Q: What does ML-hybrid DFT (HSE06) give for RbO(SeO3) [#14]?
A: The electronic contribution to the dielectric constant is 2.3.

Q: What does ML-r2SCAN and r2SCAN+rVV10 give for AgAlS2 [I-42d]?
A: The electronic contribution to the dielectric constant is 5.3.

Task: estimate the ML-r2SCAN+U and HSE06 result for Fe10Ni2SO18 [#31].
Answer: electronic contribution to the dielectric constant 5.3

Task: estimate the ML-r2SCAN+rVV10 and HSE06 result for Fr2PdCl6 [Fm-3m].
Answer: electronic contribution to the dielectric constant 3.4

Task: estimate the ML-DFT (r2SCAN) result for NaH2F3 [#62].
Answer: electronic contribution to the dielectric constant 1.9

Q: What does ML-r2SCAN and HSE06 give for the chromium vanadium sulfide Cr2VS4 [#12]?
A: The electronic contribution to the dielectric constant is 9.

Q: What does ML-DFT (r2SCAN) give for the zinc gallium oxide Zn5Ga2O8 [#160]?
A: The electronic contribution to the dielectric constant is 4.1.

Q: What does ML-DFT (r2SCAN) give for BaMnSb2Se5 [#12]?
A: The r2SCAN electronic dielectric constant is 11.

Task: estimate the ML-r2SCAN and HSE06 result for the gold gallium zirconium oxide AuGaZrO4 [#2].
Answer: electronic contribution to the dielectric constant 4.7

Task: estimate the ML-hybrid DFT (HSE06) result for VOBr3 [P21/c].
Answer: electronic contribution to the dielectric constant 3.8

Task: estimate the ML-hybrid DFT (HSE06) result for potassium iron(III) sulfate [#147].
Answer: electronic contribution to the dielectric constant 2.8

Task: estimate the ML-hybrid DFT (HSE06) result for Sr2Ti2MnP4O18 [#82].
Answer: electronic contribution to the dielectric constant 3.2

Q: What does ML-hybrid DFT (HSE06) give for Rb7Na4ReB4O15 [#63]?
A: The electronic contribution to the dielectric constant is 2.6.

Q: What does ML-hybrid DFT (HSE06) give for the rubidium yttrium selenide RbY5Se8 [#23]?
A: The electronic contribution to the dielectric constant is 5.7.

Q: What does ML-hybrid DFT (HSE06) give for CrVSbO8 [#20]?
A: The electronic contribution to the dielectric constant is 3.7.

Q: What does ML-DFT (r2SCAN) give for the calcium cadmium sulfide Ca5CdS6 [#12]?
A: The electronic contribution to the dielectric constant is 5.0.